# Properties predicted by machine learning for materials that may not exist (not simulated directly)

Ca14Ti3Cu9Pd21Au2 (space group P4/m) was studied in ML-r²SCAN, where its energy of formation equals -0.5 eV per atom.

Within ML-r2SCAN+rVV10, the C(110) (Fd-3m)/MoTe2(0001) (P63/mmc) interface (remark: this method failed a lab check) is found to have a work of separation of 0.5 J/m².

TaC on Ge(110) was studied in ML-r²SCAN, where its interface energy equals 1.3 J/m².

monoclinic Mn3Sn(PO4)4 (space group Pm) (at 300 K) was studied in ML-r2SCAN+U, where its isotopically pure lattice thermal conductivity equals 4 W/(m K).